However they are worded, all statements below give machine-learned estimates of the named method's results, not calculations or measurements. Some random noise has been added.

Q: What is the ML-estimated HSE06 binding energy (energy released when two neutral defects form a neutral pair) for the Ni_Ge substitutional defect next to Cr at an interstitial site in germanium? A: 2.16 eV.
The short answer is that the ML-estimated HSE06 binding energy (energy released when two neutral defects form a neutral pair) for the nearest-neighbour configuration of substitutional Fe on the Ge site and interstitial Ni in SiGe (F-43m) is about 1.8 eV.
For the defect-pair binding energy (all species neutral, positive for attraction) for an extra F atom between lattice sites immediately neighbouring Pd substituting for Si in SiGe, ordered as zinc blende (the real alloy is random), the ML-estimated HSE06 value is 0.7 eV.
With ML-estimated HSE06, the binding energy (neutral pair relative to its separate neutral parts, positive if bound) for Be substituting for Si immediately neighbouring a single Sc atom replacing Si in SiGe (F-43m) is 0.86 eV.
If ML-estimated HSE06 is used for substitutional Sr on the Si site next to F on the Si sublattice in SiGe (F-43m) (remark: all defects neutral), the resulting pair binding energy is 2.7 eV.
This section concerns an extra H atom between lattice sites bound to the Zn3V cluster in Si (Fd-3m), whose trapping energy (energy released when the neutral cluster binds one more neutral interstitial) in ML-estimated HSE06 is 2.8 eV.
According to ML-estimated HSE06, the trap binding energy (last interstitial only, all species neutral, positive if trapped) for silicon containing a single Cr interstitial attached to the vacancy-centred B3V cluster equals about 3.2 eV.
The ML-estimated HSE06 defect binding energy (pair and separate parts all uncharged, positive means bound) for Ba on the Si sublattice directly beside a single Cu interstitial in SiGe, ordered as zinc blende (the real alloy is random) is 2.3 eV.
We report the ML-estimated HSE06 incremental interstitial binding energy for the Li interstitial added to a vacancy decorated with three Bi on adjacent substitutional sites in Ge (Fd-3m) (remark: all defects neutral) as about 0.9 eV.
